Estimates, from a fitted model

For each compound: ML-estimated direct gap [eV]; ML-estimated bulk modulus [GPa]; ML-estimated heat conductivity [W m⁻¹ K⁻¹]
Mo₀.₉₈Re₀.₀₂S₂: 1.79 55 79
Sr₂.₇Ca₀.₃AsN: 1.39 54 1.50
W0.99Nb0.01S2: 1.93 58 105
K₀.₁₇Cs₀.₈₃Cl: 7.44 18 0.65
In₀.₃Sn₀.₇S: 1.42 38 0.83
Rb2AgCeBr1.3I4.7: 2.34 15 0.414
MgHfN2: 2.83 190 11.4
Ga₁.₁₃Fe₀.₈₇O₃: 2.98 210 8.8
Ba₀.₇Sr₀.₃WO₄: 5.47 64 2.45
Ca₃Al₂W₃N₁₀: 2.88 110 5.3
RbSnAs: 0.68 29 1.37
Na₀.₀₆K₁.₉₄S: 3.71 22 2.69
C2Cs2Ni (P-3m1): 2.17 26 1.79
CsEuGeS₄: 1.46 25 1.17
TlIO4: 3.76 33 1.10
Li₂Ta₄O₁₁: 4.42 140 3.73
Na6Sn2O7: 3.96 67 4.42
MgClF: 8.78 50 5.9
Rb₃Ga₂P₃: 1.93 26 2.08
Eu₃Dy₂O₅F₂: 2.03 100 2.37
Ba3GeSe5: 2.10 34 0.77
(PH₃NH₃)₃Bi₂I₉: 2.04 12 0.97
BaSmCuSe3: 2.08 48 1.07
MgDyCuSe₃: 2.07 55 1.10
BiPtSc: 0.24 120 3.99
Fe4O3: 1.57 140 4.35
Co₃As₂O₆: 2.88 90 2.81
SrTmGaS₃: 2.81 49 1.11
Al₃.₈₈Co₀.₁₂SiC₄: 2.80 180 12.8
Ba₀.₈Mg₀.₂Se₃: 1.76 33 0.72
Cd0.4Mg0.6Te: 2.58 39 1.93
CsTaCu₂Se₄: 2.38 23 1.06